monoclinic CsGdW2O8 (space group P2/c, no. 13) was studied in ML-DFT-r2SCAN, where its hole effective mass equals 5 m0.

cubic CaMgS2 (space group Fd-3m, no. 227) was studied in ML-r²SCAN+rVV10, where its hole effective mass equals 1.0 m0.

Na5MnN4 (space group Pmmn) was studied in ML-DFT-r2SCAN, where its hole effective mass equals 4 m0.

Within ML-DFT-r2SCAN, hexagonal BaCuSeH (space group P63/mmc, no. 194) is found to have a hole effective mass of 0.7 m0.

Within ML-r²SCAN+rVV10, monoclinic Sr7CaSn2I8 (space group C2/m, no. 12) is found to have a hole effective mass of 0.7 m0.

Within ML-r²SCAN+rVV10, PtBrCl (space group R-3m) is found to have a hole effective mass of 2.5 m0.

Within ML-DFT-r2SCAN, orthorhombic NaAgY2F8 (space group Cmcm, no. 63) is found to have a hole effective mass of 10 m0.

Within ML-r²SCAN+rVV10, triclinic C28Cl28CdN14 (space group P-1, no. 2) is found to have a hole effective mass of 11 m0.

Within ML-DFT-r2SCAN, K2Na3LiPu2O10 (space group P-3m1) is found to have a hole effective mass of 5 m0.

Within ML-DFT-r2SCAN, MgZnBe2Te4 (space group Imma) is found to have a hole effective mass of 0.5 m0.

tetragonal Sr3In2F12 (space group P4/mbm, no. 127) was studied in ML-DFT-r2SCAN, where its hole effective mass equals 16 m0.

monoclinic NiPd2O2(SO4) (space group P2/c, no. 13) was studied in ML-r²SCAN+U, where its hole effective mass equals 2.0 m0.

La7OsCl12 (space group R-3) was studied in ML-r²SCAN+rVV10, where its hole effective mass equals 2.5 m0.

hexagonal Zn8As2I3BrN2 (space group P-6, no. 174) was studied in ML-DFT-r2SCAN, where its hole effective mass equals 0.7 m0.

Within ML-DFT-r2SCAN, monoclinic Ba2Fe2Ge4O13 (space group C2/c, no. 15) is found to have a hole effective mass of 10 m0.

Within ML-r²SCAN+rVV10, orthorhombic Ag2CaGeSe2Te2 (space group Fmm2, no. 42) is found to have a hole effective mass of 0.5 m0.